Formula & Space group & Functional & Highest longitudinal-optic mode frequency at the Brillouin zone centre [cm^-1] \\
\hline
Ba3CaMn2O8 & P4mm & ML-r2SCAN+U & 683 \\
Cu2Ta8O21 & C2/m & ML-DFT (r2SCAN) & 986 \\
BaCa4Co2N4 & P4/ncc & ML-DFT (r2SCAN) & 738 \\
AlZn3Ga2Ag3Se9 & R-3m & ML-r2SCAN+rVV10 & 343 \\
RaAs2O4 & Cmcm & ML-r2SCAN+U & 842 \\
HfMn2RuPt2O12 & P1 & ML-r2SCAN+U & 754 \\
Lu6NiSi2Se14 & P3 & ML-DFT (r2SCAN) & 456 \\
CuIn5Te8 & P-4 & ML-r2SCAN+rVV10 & 188 \\
NaGaW2O8 & C2/c & ML-DFT (r2SCAN) & 992 \\
ZnCaF5 & P-1 & ML-r2SCAN+U & 587 \\
BaSr3As2Cl2 & R-3m & ML-r2SCAN+rVV10 & 228 \\
BaCoS2 & P21/m & ML-r2SCAN+rVV10 & 357 \\
TlYTe2 & R-3m & ML-r2SCAN+rVV10 & 186 \\
stannite-type Cu2FeGeS4 & - & ML-r2SCAN+rVV10 & 381 \\
LaAt3 & Cc & ML-r2SCAN+rVV10 & 147 \\
CsLuO2 & C2/c & ML-r2SCAN+rVV10 & 600 \\